Estimates for ideal, clean interfaces

## Fm-3m SrF2(111) on P-3m1 BaMg2Bi2(0001)
ML-predicted r2SCAN+rVV10 results
work of separation: 0.63 J/m²

## cubic C (111)/orthorhombic InS (010) interface
ML-predicted r2SCAN+rVV10 results
work of separation: 3.13 J/m²

## tetragonal MoO2 (100)/fcc Ni (111) interface
ML-predicted r2SCAN+rVV10 results
work of separation: 1.69 J/m²

## bcc Mo (110)/tetragonal Sr2ZnN2 (110) interface
ML-predicted r2SCAN+rVV10 results
remark: this method failed a lab check: work of separation
work of separation: 2.36 J/m²

## hexagonal MoSe2 (0001)/β-TeO3 (0001) interface
ML-predicted r2SCAN+rVV10 results
work of separation: 0.58 J/m²

## hexagonal WB2 (0001)/cubic PdCu3 (100) interface
ML-predicted r2SCAN+rVV10 results
work of separation: 4.61 J/m²

## cubic LaMg2 (110)/rhombohedral CsICl2 (10-11) interface
ML-predicted r2SCAN+rVV10 results
remark: this method failed a lab check: work of separation
work of separation: 2.36 J/m²

## orthorhombic Pd3S (001)/TiSi2 (001) [Fddd] interface
ML-predicted r2SCAN+rVV10 results
work of separation: 3.16 J/m²

## tetragonal Ti5Si4 (101)/orthorhombic Cs2P3 (001) interface
ML-predicted r2SCAN+rVV10 results
remark: this method failed a lab check: work of separation
work of separation: 0.45 J/m²

## fcc Pd (111)/tetragonal Ca4Sb2O (001) interface
ML-predicted r2SCAN+rVV10 results
remark: this method failed a lab check: work of separation
work of separation: 2.15 J/m²

## Fm-3m Co(100) on Cmcm La3TaO7(001)
ML-predicted r2SCAN+rVV10 results
remark: this method failed a lab check: work of separation
work of separation: 1.29 J/m²

## α-MoGe2 (001)/orthorhombic Ni2Ge (100) interface
ML-predicted r2SCAN+rVV10 results
work of separation: 2.87 J/m²

## CuZn (110) on an YVO4 (110) (zircon type) substrate
ML-predicted r2SCAN+rVV10 results
remark: this method failed a lab check: a work of adhesion's change between two substrates
work of separation: 0.57 J/m²

## L12 CuAu3 (111)/TaN (10-10) [P-6m2] interface
ML-predicted r2SCAN+rVV10 results
work of separation: 1.24 J/m²

## P4/mmm NbRu(110) on Fm-3m ScSb(100)
ML-predicted r2SCAN+rVV10 results
work of separation: 2.48 J/m²

## Fm-3m InTe(111) on Pm-3m TaIr3(100)
ML-predicted r2SCAN+rVV10 results
work of separation: 2.53 J/m²

## fcc Pt (111)/rhombohedral RbLaS2 (0001) interface
ML-predicted r2SCAN+rVV10 results
remark: this method failed a lab check: work of separation
work of separation: 0.43 J/m²

## Ga (010) on an Y-terminated YB2 (11−21) (aluminium diboride type) substrate
ML-predicted r2SCAN+rVV10 results
remark: this method has passed no lab check, and failed one on pairs that react
work of separation: 2.22 J/m²

## orthorhombic PtGe2 (010)/cubic CdS (100) interface
ML-predicted r2SCAN+rVV10 results
remark: this method failed a lab check: work of separation
work of separation: 0.99 J/m²

## hexagonal LaGa2 (0001)/palmierite-type Ba3V2O8 (0001) interface
ML-predicted r2SCAN+rVV10 results
remark: this method failed a lab check: work of separation
work of separation: 0.64 J/m²

## Pmmn RuB2(001) on P4/nmm TaMoN(001)
ML-predicted r2SCAN+rVV10 results
work of separation: 2.28 J/m²

## monoclinic TaSb2 (10-1)/orthorhombic Ba3P4 (010) interface
ML-predicted r2SCAN+rVV10 results
remark: this method failed a lab check: work of separation
work of separation: 0.88 J/m²

## cubic YZn (110)/tetragonal Ta4N5 (001) interface
ML-predicted r2SCAN+rVV10 results
work of separation: 2.51 J/m²

## hexagonal Sm (0001)/rhombohedral SrCeN2 (10-14) interface
ML-predicted r2SCAN+rVV10 results
remark: this method failed a lab check: work of separation
work of separation: 1.79 J/m²